ML-r2SCAN+rVV10 gives KCuBi2Se4 (#8) a shear modulus μ of 17.5 GPa.
ML-DFT-r2SCAN gives Mo4Cu (#166) a shear modulus μ of 94 GPa.
ML-DFT-r2SCAN predicts that LiEu4(CN2)3I3 (#160) has a shear modulus μ of 15.6 GPa.
ML-DFT-r2SCAN gives Lu2Cr3Ge (#194) a shear modulus μ of 55 GPa.
ML-DFT-r2SCAN predicts that ZrTiCGa (#129) has a shear modulus μ of 91 GPa.
ML-DFT-r2SCAN gives Mg5Sn(CN2)6 (P-3m1) a shear modulus μ of 35.3 GPa.
ML-DFT-r2SCAN gives Na2LuBO4 (I-4) a shear modulus μ of 39.3 GPa.
ML-r2SCAN+rVV10 predicts that MgGeSe3 (#1) has a shear modulus μ of 14.8 GPa.